{"compound": "amorphous Hf55Al45 oxynitride with 45% N", "method": "ML-r2SCAN+rVV10", "remark": "a learned potential made the glass", "formation energy E_f [eV atom⁻¹]": -2.6}
{"compound": "silicon aluminum lanthanum oxynitride glass (Al/(Si+Al+La) = 0.29, La/(Si+Al+La) = 0.1, N/(N+O) = 0.51)", "method": "ML-r2SCAN+rVV10", "remark": "a learned potential made the glass", "formation energy E_f [eV atom⁻¹]": -2.1}
{"compound": "Te0.68Lu0.32 glass", "method": "ML-r2SCAN+rVV10", "remark": "a learned potential made the glass", "formation energy E_f [eV atom⁻¹]": -0.9}
{"compound": "non-crystalline Nb0.7Fe0.23Hf0.07", "method": "ML-r2SCAN meta-GGA", "remark": "a learned potential made the glass", "formation energy E_f [eV atom⁻¹]": 0.2}
{"compound": "Zr0.63Ta0.37O2.19 glass", "method": "ML-r2SCAN+rVV10", "remark": "a learned potential made the glass", "formation energy E_f [eV atom⁻¹]": -3.4}
{"compound": "non-crystalline Fe0.66Si0.22Ta0.12", "method": "ML-r2SCAN meta-GGA", "remark": "a learned potential made the glass", "formation energy E_f [eV atom⁻¹]": -0.1}
{"compound": "amorphous W35As13Te26Se26", "method": "ML-r2SCAN+rVV10", "remark": "a learned potential made the glass", "formation energy E_f [eV atom⁻¹]": -0.1}
{"compound": "In0.76Al0.09Zn0.08Ga0.07O1.46 glass", "method": "ML-r2SCAN+rVV10", "remark": "a learned potential made the glass", "formation energy E_f [eV atom⁻¹]": -1.9}
{"compound": "Al0.79La0.21Ox glass", "method": "ML-r2SCAN+rVV10", "remark": "a learned potential made the glass", "formation energy E_f [eV atom⁻¹]": -3.4}
{"compound": "amorphous C72Ba28 oxide", "method": "ML-r2SCAN+rVV10", "remark": "a learned potential made the glass", "formation energy E_f [eV atom⁻¹]": -2.5}
{"compound": "tantalum yttrium oxynitride glass (Y/(Ta+Y) = 0.15, N/(N+O) = 0.83)", "method": "ML-r2SCAN+rVV10", "remark": "a learned potential made the glass", "formation energy E_f [eV atom⁻¹]": -1.7}
{"compound": "non-crystalline W0.52Co0.2B0.16Cu0.12", "method": "ML-r2SCAN meta-GGA", "remark": "a learned potential made the glass", "formation energy E_f [eV atom⁻¹]": 0.2}
{"compound": "N0.51W0.49 glass", "method": "ML-r2SCAN meta-GGA", "remark": "a learned potential made the glass", "formation energy E_f [eV atom⁻¹]": -0.2}
{"compound": "Zr0.57Sn0.43Ox glass", "method": "ML-r2SCAN+rVV10", "remark": "a learned potential made the glass", "formation energy E_f [eV atom⁻¹]": -2.8}
{"compound": "silicon boron oxynitride glass (B/(Si+B) = 0.1, N/(N+O) = 0.74)", "method": "ML-r2SCAN+rVV10", "remark": "a learned potential made the glass", "formation energy E_f [eV atom⁻¹]": -1.4}
{"compound": "silicon zirconium tantalum oxynitride glass (Zr/(Si+Zr+Ta) = 0.21, Ta/(Si+Zr+Ta) = 0.2, N/(N+O) = 0.64)", "method": "ML-r2SCAN+rVV10", "remark": "a learned potential made the glass", "formation energy E_f [eV atom⁻¹]": -1.9}
{"compound": "Sb0.31Te0.3Bi0.26Sn0.13 glass", "method": "ML-r2SCAN+rVV10", "remark": "a learned potential made the glass", "formation energy E_f [eV atom⁻¹]": 0.0}
{"compound": "Se0.38Ge0.33Nb0.29 glass", "method": "ML-r2SCAN+rVV10", "remark": "a learned potential made the glass", "formation energy E_f [eV atom⁻¹]": -0.4}
{"compound": "hafnium scandium oxynitride glass (Sc/(Hf+Sc) = 0.46, N/(N+O) = 0.19)", "method": "ML-r2SCAN+rVV10", "remark": "a learned potential made the glass", "formation energy E_f [eV atom⁻¹]": -3.4}
{"compound": "amorphous Ga57Sn43 oxide", "method": "ML-r2SCAN+rVV10", "remark": "a learned potential made the glass", "formation energy E_f [eV atom⁻¹]": -1.9}
{"compound": "amorphous P37S9Sn23Se31", "method": "ML-r2SCAN+rVV10", "remark": "a learned potential made the glass", "formation energy E_f [eV atom⁻¹]": -0.1}
{"compound": "Se0.51Ge0.36P0.07As0.06 glass", "method": "ML-r2SCAN+rVV10", "remark": "a learned potential made the glass", "formation energy E_f [eV atom⁻¹]": -0.1}
{"compound": "Al0.72Sr0.23Ca0.05O1.36 glass", "method": "ML-r2SCAN+rVV10", "remark": "a learned potential made the glass", "formation energy E_f [eV atom⁻¹]": -3.3}
{"compound": "hafnium aluminum silicon oxynitride glass (Al/(Hf+Al+Si) = 0.05, Si/(Hf+Al+Si) = 0.05, N/(N+O) = 0.1)", "method": "ML-r2SCAN+rVV10", "remark": "a learned potential made the glass", "formation energy E_f [eV atom⁻¹]": -3.5}
{"compound": "amorphous Ta52Se48 oxide", "method": "ML-r2SCAN+rVV10", "remark": "a learned potential made the glass", "formation energy E_f [eV atom⁻¹]": -2.2}
{"compound": "Se0.81Sb0.19 glass", "method": "ML-r2SCAN+rVV10", "remark": "a learned potential made the glass", "formation energy E_f [eV atom⁻¹]": 0.0}
{"compound": "Te0.32As0.31Sb0.21Ge0.16 glass", "method": "ML-r2SCAN+rVV10", "remark": "a learned potential made the glass", "formation energy E_f [eV atom⁻¹]": 0.1}
{"compound": "amorphous Ag34Ge25Te29Se12", "method": "ML-r2SCAN+rVV10", "remark": "a learned potential made the glass", "formation energy E_f [eV atom⁻¹]": 0.0}
{"compound": "Ge0.73Se0.2Sb0.07 glass", "method": "ML-r2SCAN+rVV10", "remark": "a learned potential made the glass", "formation energy E_f [eV atom⁻¹]": 0.1}
{"compound": "amorphous Al47Hf35Ta18 oxynitride with 20% N", "method": "ML-r2SCAN+rVV10", "remark": "a learned potential made the glass", "formation energy E_f [eV atom⁻¹]": -2.9}
{"compound": "amorphous Si75B20Ba5 oxynitride with 19% N", "method": "ML-r2SCAN+rVV10", "remark": "a learned potential made the glass", "formation energy E_f [eV atom⁻¹]": -2.5}
{"compound": "amorphous Mg34Zn33Ge19Sn14 oxide", "method": "ML-r2SCAN+rVV10", "remark": "a learned potential made the glass", "formation energy E_f [eV atom⁻¹]": -2.1}